compound & symmetry & system & functional & remark & (0/-) charge transition level above the VBM [eV] \\
\hline
Ca3Cu2Zn2As4 & P-3m1 & Nb on Zn's site & ML-HSE06 & further charges may be stable & 0.45 \\
Li$_{2}$O$_{2}$ & P6$_{3}$/mmc, hexagonal & phosphorus replacing oxygen ($\mathrm{P_{O}}$) & ML-HSE06 & further charges may be stable & 3.03 \\
Li4P2S6 & P-3m1 & Sb on S's site & ML-r2SCAN with HSE06 band edges & further charges may be stable & 1.97 \\
HgLi$_{2}$OSe$_{3}$Si & Cm, monoclinic & aluminum replacing silicon ($\mathrm{Al_{Si}}$) & ML-r2SCAN with HSE06 band edges & further charges may be stable & 0.46 \\
AuGaS$_{4}$Zn$_{2}$ & I$\bar{4}$2m, tetragonal & carbon replacing sulfur ($\mathrm{C_{S}}$) & ML-DD-RSH-CAM & further charges may be stable & 1.28 \\
Cu(C$_{4}$H$_{4}$P$_{2}$)(TeCP) & P2$_{1}$, monoclinic & phosphorus vacancy defect ($\mathrm{Vac_{P}}$) & ML-HSE06 & further charges may be stable & 1.03 \\
Ca$_{5}$Ge$_{2}$N$_{6}$ & C2/c, monoclinic & interstitial germanium ($\mathrm{Ge_{i}}$) & ML-r2SCAN with HSE06 band edges & further charges may be stable & 2.25 \\
Rb2GdYTe3S & Imm2 & Al on Rb's site & ML-r2SCAN with HSE06 band edges & further charges may be stable & 1.85 \\
B$_{4}$GaP$_{3}$Sb$_{2}$ & P$\bar{1}$, triclinic & phosphorus-on-gallium antisite ($\mathrm{P_{Ga}}$) & ML-r2SCAN with HSE06 band edges & further charges may be stable & 1.17 \\
Ga$_{12}$K$_{4}$P$_{10}$Zn & I$\bar{4}$3m, cubic & cobalt replacing zinc ($\mathrm{Co_{Zn}}$) & ML-HSE06 & further charges may be stable & 0.88 \\
SnSr$_{2}$ & Pnma, orthorhombic & lithium replacing strontium ($\mathrm{Li_{Sr}}$) & ML-HSE06 & further charges may be stable & 0.00 \\
MgS & R3m, rhombohedral & phosphorus replacing sulfur ($\mathrm{P_{S}}$) & ML-DD-RSH-CAM & further charges may be stable & 2.73 \\
F$_{3}$Tl & Cmcm, orthorhombic & interstitial fluorine ($\mathrm{F_{i}}$) & ML-HSE06 & further charges may be stable & 2.20 \\
Mg$_{3}$Se$_{2}$Te & Cc, monoclinic & phosphorus replacing selenium ($\mathrm{P_{Se}}$) & ML-HSE06 & further charges may be stable & 0.99 \\
BaF$_{2}$O$_{7}$Si$_{2}$Y$_{2}$ & P$\bar{1}$, triclinic & nitrogen replacing oxygen ($\mathrm{N_{O}}$) & ML-r2SCAN with HSE06 band edges & further charges may be stable & 2.45 \\
titanite-type AlCaFO$_{4}$Si & - & sulfur replacing fluorine ($\mathrm{S_{F}}$) & ML-r2SCAN with HSE06 band edges & further charges may be stable & 2.87 \\
CuLuSe$_{3}$Sr & Pnnm, orthorhombic & copper vacancy defect ($\mathrm{Vac_{Cu}}$) & ML-r2SCAN+rVV10 with HSE06 band edges & further charges may be stable & 0.04 \\
AgGa$_{2}$LiS$_{4}$ & Pmn2$_{1}$, orthorhombic & silver-on-lithium antisite ($\mathrm{Ag_{Li}}$) & ML-r2SCAN+rVV10 with HSE06 band edges & further charges may be stable & 2.96 \\
Al$_{24}$In$_{7}$P$_{32}$Y & P$\bar{4}$3m, cubic & carbon replacing phosphorus ($\mathrm{C_{P}}$) & ML-r2SCAN+rVV10 with HSE06 band edges & further charges may be stable & 0.11 \\
Ga2TeSe2 & I41md & Te vacancy & ML-HSE06 & further charges may be stable & 1.55 \\
ordered Mg$_{0.4}$Zn$_{0.6}$Se$_{0.2}$S$_{0.8}$ & I$\bar{4}$m2, tetragonal & chlorine replacing sulfur ($\mathrm{Cl_{S}}$) & ML-r2SCAN with HSE06 band edges & further charges may be stable & 3.41 \\
LiSe$_{2}$Si & P$\bar{1}$, triclinic & silicon vacancy defect ($\mathrm{Vac_{Si}}$) & ML-HSE06 & further charges may be stable & 1.22 \\
ordered HfTe$_{0.5}$S$_{1.5}$ & Pm, monoclinic & tellurium-on-hafnium antisite ($\mathrm{Te_{Hf}}$) & ML-r2SCAN+rVV10 with HSE06 band edges & further charges may be stable & 0.70 \\
Cu$_{2}$GeS$_{4}$Sr & P3$_{1}$21, trigonal & germanium vacancy defect ($\mathrm{Vac_{Ge}}$) & ML-DD-RSH-CAM & further charges may be stable & 1.55 \\
BeN$_{2}$Si & Pna2$_{1}$, orthorhombic & aluminum replacing silicon ($\mathrm{Al_{Si}}$) & ML-r2SCAN with HSE06 band edges & further charges may be stable & 0.99 \\
Ag$_{4}$CdS$_{7}$Si$_{2}$ & Cc, monoclinic & lithium replacing cadmium ($\mathrm{Li_{Cd}}$) & ML-r2SCAN with HSE06 band edges & further charges may be stable & 0.18 \\
AsEuO$_{4}$ & P$\bar{1}$, triclinic & chlorine replacing oxygen ($\mathrm{Cl_{O}}$) & ML-r2SCAN with HSE06 band edges & further charges may be stable & 2.86 \\
CdS$_{2}$ & I$\bar{4}$3d, cubic & oxygen replacing sulfur ($\mathrm{O_{S}}$) & ML-DD-RSH-CAM & further charges may be stable & 1.71 \\
Ba$_{2}$Ga$_{6}$O$_{11}$ & Pnnm, orthorhombic & carbon replacing oxygen ($\mathrm{C_{O}}$) & ML-HSE06 & further charges may be stable & 2.76 \\
In$_{2}$O$_{5}$Sr$_{2}$ & C2/m, monoclinic & lithium replacing strontium ($\mathrm{Li_{Sr}}$) & ML-DD-RSH-CAM & further charges may be stable & 1.77 \\
spinel S$_{4}$Sc$_{2}$Zn & - & lithium replacing zinc ($\mathrm{Li_{Zn}}$) & ML-r2SCAN with HSE06 band edges & further charges may be stable & 0.02 \\
HfS2 & R-3m & C on S's site & ML-r2SCAN+rVV10 with HSE06 band edges & further charges may be stable & 0.77 \\